Rough figures, taken from calculations and perturbed at random.

Approximate HSE puts the migration barrier (in all three dimensions) for diffusion of interstitial Br in tetragonal strontium titanate (I4/mcm, 1- charge state) (remark: r2SCAN's barrier changed by +0.34 eV from the smaller supercell to the larger, so it may not be converged in the cell's size) at about 2.00 eV.
Based on approximate r²SCAN, the migration barrier (in all three dimensions) for diffusion of interstitial S in zinc-blende aluminum arsenide (F-43m, neutral charge state) is estimated at about 1.12 eV.
If approximate r²SCAN is used for diffusion of interstitial Co in ordered crystalline IGZO (P2/m, 2+ charge state, unpaired electrons: 3), the resulting migration barrier (along [0 1 0]) is about 0.21 eV.
In this work, the migration barrier (within the (0 0 1) plane) for vacancy-assisted diffusion of substitutional F on O sites in tetragonal zirconia (P42/nmc, 3+ charge state) (remark: The guest and the vacancy have formal charges of one sign, so they may repel, and be kept together only by the definition) at the approximate r²SCAN level is about 0.55 eV.
Approximate HSE migration barrier (along [1 0 1]) for W migration by the interstitial mechanism in HfO2 (P21/c, monoclinic, charge +2) (remark: The program warned of excitonic_instability at the lowest form or on the highest hop, so an electronic state may not be the lowest; At the highest saddle the closed shell isn't the lowest electronic state; If the spin changes on the way, to 2 unpaired electrons, the barrier in r2SCAN could be as low as 2.65 eV; If the spin changes on the way, to 2 unpaired electrons, the barrier in HSE06 could be as low as 2.78 eV): about 3.55 eV.
Property: migration barrier (in all three dimensions); system: diffusion of interstitial La in zinc-blende aluminum arsenide (F-43m, 3+ charge state) (remark: In r2SCAN a form with the displaced host atom further from the guest, or the host further rearranged, lies up to 0.2 eV below the lowest compact form); approximate HSE value: about 0.63 eV.
For reference, the approximate HSE migration barrier (in all three dimensions) for Sn migration by the vacancy mechanism in TiO2 (I41/amd, anatase, on Ti's site, paired with a vacancy of Ti, charge -4) (remark: The r2SCAN search in 96 sites also met a path whose top is at only about 2.1 eV) is about 3.1 eV.
The approximate HSE prediction for the migration barrier (in all three dimensions) of diffusion of interstitial Pt in zinc-blende gallium arsenide (F-43m, neutral charge state) is 0.87 eV.
The approximate r²SCAN value of the migration barrier (along [0 0 1]) for diffusion of interstitial F in rutile titanium dioxide (P42/mnm, 1- charge state) (remark: In r2SCAN a form with the displaced host atom further from the guest, or the host further rearranged, lies up to 0.2 eV below the lowest compact form) is 0.25 eV.
This section concerns Sn migration by the vacancy mechanism in SiC (F-43m, 3C, on Si's site, paired with a vacancy of Si, charge +1, unpaired electrons: 1), whose migration barrier (in all three dimensions) in approximate r²SCAN is about 7.17 eV.
The approximate HSE migration barrier (in all three dimensions) for vacancy-assisted diffusion of substitutional P on N sites in wurtzite gallium nitride (P63mc, 1+ charge state) is about 4.58 eV.
The table lists the approximate HSE migration barrier (within the (0 0 1) plane) for Br migration by the interstitial mechanism in YOF (R-3m, rhombohedral, charge -1) (remark: In r2SCAN a form with the displaced host atom further from the guest, or the host further rearranged, lies up to 0.3 eV below the lowest compact form) as 1.46 eV.
